Surrogate-model predictions

Calculations on W on the Zr site beside La substituting for Zr in monoclinic ZrO2 with surrogate HSE06 yield a binding energy when E_F lies at the conduction band's bottom of 0.01 eV.
Calculations on the B_Al-Ta_Al pair in theta-Al2O3 (C2/m) with ML-estimated HSE06 yield a binding energy for B_Al(0) + Ta_Al(+1) → B_Al–Ta_Al(+1) of 0.35 eV.
Calculations on In at a Ga site paired with Y in place of one Ga atom in wurtzite GaN with ML-HSE06 yield a pair binding energy (In_Ga(0) + Y_Ga(0) → In_Ga–Y_Ga(0)) of -0.05 eV.
Calculations on In in place of one C atom paired with an extra, interstitial N atom in diamond with ML-HSE06 (remark: shallow levels aren't counted) yield an energy of the 0/-1 transition above the valence band top of 3.46 eV.
Calculations on the interstitial Mn atom in the 0 charge state in AlN (wurtzite) with ML-HSE06 yield a migration barrier of 0.98 eV.
Calculations on Cd_i, q = +2 in BN (hexagonal) with ML-r2SCAN yield a diffusion barrier of 0.3 eV.
Calculations on the Cu_Si-Hf_Si complex in quartz (SiO2) (P3221) with ML-HSE06 yield a binding energy of the complex formed via Cu_Si(-2) + Hf_Si(0) → Cu_Si–Hf_Si(-2) of 0.48 eV.
With ML-predicted HSE06, we obtain for a complex of Li on the Ga sublattice and Re on the Ga sublattice at nearest-neighbour separation in beta-Ga2O3 (C2/m) a complex binding energy for total charge +1 of 2.3 eV.
With surrogate HSE06, we obtain for copper migration by the interstitial mechanism in CaF2 (Fm-3m) (fluorite-type, charge 0) an activation energy for migration of 0.81 eV.
With ML-predicted HSE06, we obtain for the Ge_Si-Nb_Si complex in 4H-SiC a binding energy (positive if they attract) (Ge_Si(0) + Nb_Si(-1) → Ge_Si–Nb_Si(-1)) of -0.05 eV.
With surrogate HSE06, we obtain for boron substituting for hafnium paired with sodium at a zirconium site in Hf0.5Zr0.5O2 in hafnia's polar orthorhombic form, with Hf and Zr in alternate (001) planes a fixed-charge binding energy (q = -4) of 0.25 eV.
With estimated HSE06, we obtain for As substituting for In next to substitutional P on the In sublattice in zinc-blende InP (F-43m) (remark: shallow levels aren't counted) a +1/0 ionization level above the VBM of 1.1 eV.
Calculations on As in place of one Cd atom paired with substitutional Ti on the Cd sublattice in zinc-blende CdTe (F-43m) with ML-estimated HSE06 yield a binding energy (positive if they attract) (between neutral defects) of 0.29 eV.
Calculations on the 0 state of C on the Mg site paired with a Mg vacancy in MgO (rock-salt) with estimated r2SCAN yield a migration barrier of 3.05 eV.
With ML-estimated HSE06, we obtain for a complex of a P_N substitution and a Mn atom at an interstitial site in Si2N2O (Cmc21) a binding energy of the complex formed via P_N(0) + Mn_i(-1) → P_N–Mn_i(-1) of 0.8 eV.
Calculations on Be on the Hf sublattice adjacent to substitutional Sc on the Hf site in polar orthorhombic HfO2 with ML-predicted HSE06 yield a E_B (neutral) of 1.15 eV.